Task: estimate the ML-r2SCAN result for the orthorhombic Re4Mo3Cr4LiO27 (011) surface (Pmc21, no. 26).
Answer: E_surf 1.00 J/m2

Q: What does ML-r2SCAN+rVV10 give for the triclinic C11H9CuN2O6P (001) surface (P-1, no. 2)?
A: The E_surf is 0.21 J/m2.